Neural-network predictions for materials that may not exist (not first-principles results).

ML-r2SCAN+rVV10 and r2SCAN run on AgCuInSe3 (Cm) finished: hole polaron binding = 11.6 meV
ML-r2SCAN run on Ag1 S7 Si1 Sm3 (#173) (remark: 4f levels left out) finished: gap slope with pressure = -24 meV/GPa
ML-revTPSS run on Ga1 Nb1 Ni2 (#10) finished: states at Fermi level = 0.72 per eV per atom
ML-r2SCAN+rVV10 run on Ge1 Ni5 (#65) finished: lead of parallel spins over the best other order = 14 meV per magnetic atom
ML-r2SCAN run on Rh1 Zn3 Zr8 (#123) finished: sunlight absorbed by an opaque piece = 41.0 %
ML-r2SCAN run on Ca1 Ir1 Mo1 Ti2 (#119) finished: interband ε2 (1.25 eV) = 22.5
ML-r2SCAN run on Ca12 Ru3 Sc1 (#123) finished: elastic constant (C66) = 17.2 GPa
ML-r2SCAN run on As4 Ba2 Ir3 Ti1 (#32) finished: interband ε2 (1.25 eV) = 17.5
ML-r2SCAN run on Ca1 Ir1 Pd6 (#123) finished: interband ε2 (3 eV) = 12.1
ML-r2SCAN run on Cu1 Si4 Zr2 (#63) finished: lowest plasmon = 18.5 eV
ML-r2SCAN+rVV10 run on kagome CoSn(10-10) grown on cubic TaN(100) finished: contact potential = 1.28 eV
ML-r2SCAN run on Cr1 H1 O2 Rb1 (#123) finished: predicted gap slope with log volume = 0.60 eV
ML-r2SCAN+rVV10 run on Ca1 La3 Se8 Y3 (#166) finished: reflectance (633 nm) = 10.2 %
ML-r2SCAN run on Ba1 Rh2 Se6 Sn1 (#62) finished: predicted least direct gap = 0.89 eV
ML-r2SCAN run on F1 O4 P1 Sn1 (#155) finished: mean phonon frequency = 469 cm-1
ML-r2SCAN+rVV10 run on K(110) on a Ta-terminated tungsten carbide-type TaN(10−11) substrate finished: spacing = 3.06 Å
ML-r2SCAN run on Ge6 La2 Ni1 (#64) finished: density = 6.88 g/cm³
ML-r2SCAN run on Ga3 Ru4 Sn2 (#12) finished: highest plasma frequency = 3.83 eV
ML-r2SCAN with HSE06 band edges run on Mg1 O3 Se1 (#62), Br-for-O substitution, at the allowed chemical potentials that minimize its formation energy (remark: further charges may be stable) finished: formation energy with Fermi level at valence band top (charge 0) = 3.83 eV
ML-r2SCAN run on O24 Sr1 V6 Zr4 (#148) finished: predicted least direct gap slope with log volume = -1.52 eV
ML-r2SCAN+rVV10 run on Au8 Ca1 La3 Tb3 (#166) finished: density = 11.3 g/cm³
ML-r2SCAN+rVV10 run on As1 In1 O4 (#141) finished: Young's modulus = 161 GPa
ML-r2SCAN+rVV10 run on H22 Mn1 N8 O6 S2 Te22 (#2) finished: predicted gap slope with log volume = 2.15 eV
ML-r2SCAN+rVV10 run on Cu3Au(111) on an Y2Si2O7(110) substrate (remark: this method failed a lab check) finished: contact angle = 119 degrees
ML-r2SCAN+rVV10 run on B1 Li3 S3 (#62) finished: highest phonon frequency = 923 cm-1
ML-r2SCAN+rVV10 run on C9H9PO2 (P-1) finished: electron density of states mass = 6.1 m_e
ML-r2SCAN+U+rVV10 shifted to the HSE06 gap run on Ag1 Cl4 Co1 In1 (#82) finished: efficiency of an ideal solar cell 0.5 μm thick by direct absorption = 0.7 %
ML-r2SCAN+rVV10 run on H6 N4 O4 Sb1 (#12) finished: electron density of states mass = 4.3 m_e
ML-r2SCAN + spin-orbit coupling run on Au1 Hg1 K1 S2 (#13) finished: r2SCAN gap with the coupling = 1.90 eV
ML-r2SCAN+rVV10 run on Ba6Ca6Dy3Hf3Sb14 (P2/m) finished: formation energy with spin-orbit coupling = -1.16 eV/atom
ML-r2SCAN run on Ca6 Sb5 Sn3 Ta18 (#81) finished: transverse sound speed = 2.09 km/s
ML-r2SCAN+rVV10 run on C10H14Ta2Cl4MnN2O4 (#2) finished: predicted least direct gap slope with log volume = 1.58 eV